Estimated by a model fitted to DFT

The P_Hf-Ni_i complex in m-HfO2 was studied in ML-estimated HSE06 (remark: shallow levels aren't counted), where its E(+1/-1) − E_VBM equals 3.99 eV.
Within surrogate HSE06, the nearest-neighbour configuration of the C monovacancy and substitutional Cd on the C site in 4H-SiC (remark: shallow levels aren't counted) is found to have a (+2/+1) level measured from the valence band maximum of 0.84 eV.
Within ML-predicted HSE06, a nearest-neighbor pair of substitutional nitrogen on the oxygen sublattice and beryllium replacing an aluminum atom in α-Al2O3 (R-3c) (remark: shallow levels aren't counted) is found to have a +1/0 level relative to the VBM of 2.02 eV.
Within ML-estimated HSE06, As on O's site next to Ta on Zr's site in monoclinic ZrO2 (remark: shallow levels aren't counted) is found to have a +3/+2 level below the conduction band minimum of 3.19 eV.
The N_Si-Na_i complex in silicon was studied in ML-predicted HSE06, where its binding energy (positive if they attract) (Fermi level at the valence band's top) equals -0.16 eV.
Within estimated HSE06, Li on the Ga sublattice adjacent to Na at an interstitial site in β-Ga2O3 (C2/m) is found to have a binding energy (Fermi level at the host's own trapped hole's level) of 0.28 eV.
Interstitially diffusing Co [0] in zinc-blende GaAs was studied in surrogate HSE06, where its hopping barrier for long-range diffusion equals 0.3 eV.